Estimates for ideal, clean interfaces

Crystal	Method	Remark	Work of separation [J/m2]
Ag₂SO₄(111) [Fddd] covered by FeF₂(101) [P4₂/mnm]	surrogate r²SCAN+rVV10	-	0.6
interface between Ru(0001) and TaSi₂(101̄1)	surrogate r²SCAN+rVV10	this method has passed no lab check, and failed one on pairs that react	4.5
R-3m PtCoO2(01-12) on Pm-3m RuAl(110)	surrogate r²SCAN+rVV10	-	2.9
Sr₃GaN₃(0001) [P6₃/m] covered by AgScSe₂(0001) [P3̄m1]	surrogate r²SCAN+rVV10	-	1.5
P-4m2 InGaSb2(100) [zincblende (110)] on Fm-3m K2Pt(110)	surrogate r²SCAN+rVV10	-	0.8
Pm-3m ZrRu(111) on P-3m1 SnSe2(0001)	surrogate r²SCAN+rVV10	this method failed a lab check: work of separation	3.1
Mg₃NF₃(100) [Pm3̄m] covered by CuAu₃(110) [Pm3̄m]	surrogate r²SCAN+rVV10	this method failed a lab check: work of separation	1.3
K(110) on TaC(001) (rock salt structure)	surrogate r²SCAN+rVV10	this method has passed no lab check, and failed one on pairs that react	0.8
TiGa₃(001) [I4/mmm] covered by ZrSiS(001) [P4/nmm]	surrogate r²SCAN+rVV10	-	1.3
CaO(100) [Fm3̄m] covered by Nb₃Si₂(111) [P4/mbm]	surrogate r²SCAN+rVV10	this method failed a lab check: work of separation	1.1
ZrB₂(112̄0) [P6/mmm] covered by PrHg(100) [Pm3̄m]	surrogate r²SCAN+rVV10	-	3.2
TaB(001) [Cmcm] covered by Cu(111) [Fm3̄m]	surrogate r²SCAN+rVV10	-	3.8
CuInO₂(011̄2) [R3̄m] covered by TiW(100) [Fd3̄m] [bcc (100)]	surrogate r²SCAN+rVV10	this method failed a lab check: work of separation	2.9
MgCl₂(0001) [P3̄m1] covered by LiC(011) [Immm]	surrogate r²SCAN+rVV10	-	0.2
I4/mmm WSi2(001) on Pnma Co2Si(001)	surrogate r²SCAN+rVV10	-	4.1
TbHg(111) [Pm3̄m] covered by Fe₄N(100) [Pm3̄m]	surrogate r²SCAN+rVV10	-	3.3
TiRu(100) [Pm3̄m] covered by Co₂AlSi₂(112̄0) [P3̄m1]	surrogate r²SCAN+rVV10	-	4.1
Ag₃Sn(100) [Pmmn] covered by HfB₁₂(111) [Fm3̄m]	surrogate r²SCAN+rVV10	-	2.1
TaON(100) [P2₁/c] covered by BaPd(010) [Cmcm]	surrogate r²SCAN+rVV10	this method failed a lab check: work of separation	1.3
interface between Fe(110) and Mo₂B(101)	surrogate r²SCAN+rVV10	this method has passed no lab check, and failed one on pairs that react	4.7
Hf₂Si(001) [I4/mcm] covered by RuO₂(100) [P4₂/mnm]	surrogate r²SCAN+rVV10	-	5.5
Nb₄AlC₃(0001) [P6₃/mmc] covered by CrSb(101̄0) [P6₃/mmc]	surrogate r²SCAN+rVV10	-	3
SrNbO₃(010) [Pnma] covered by PtSi(100) [Pnma]	surrogate r²SCAN+rVV10	-	2.2
interface between Ta(110) and β-gallia-structured Ga₂O₃(010)	surrogate r²SCAN+rVV10	this method failed a lab check: a work of adhesion's change between two substrates	3.5
TiAl₃(001) [I4/mmm] covered by Pb(100) [Fm3̄m]	surrogate r²SCAN+rVV10	-	1.8
Ag₂BaSnS₄(001) [I222] covered by NdSb(100) [Fm3̄m]	surrogate r²SCAN+rVV10	this method failed a lab check: work of separation	0.7
SiO₂(101) [I4̄2d] covered by TaSb₂(001) [C2/m]	surrogate r²SCAN+rVV10	this method failed a lab check: work of separation	2.5
LaN(100) [Fm3̄m] covered by LaSeF(101̄0) [P6₃/mmc]	surrogate r²SCAN+rVV10	-	0.5
SrSb₂O₆(112̄0) [P3̄1m] covered by Co₂FeAl(111) [Fm3̄m]	surrogate r²SCAN+rVV10	this method failed a lab check: work of separation	2.6
Ni₃P(110) [I4̄] covered by YSi(010) [Cmcm]	surrogate r²SCAN+rVV10	-	2.8
NbRh₃(100) [Pm3̄m] covered by Ti₅Si₃(101̄0) [P6₃/mcm]	surrogate r²SCAN+rVV10	-	5.1
R-3m LiCoO2(0001) on Fm-3m Li2O(111)	surrogate r²SCAN+rVV10	-	1.6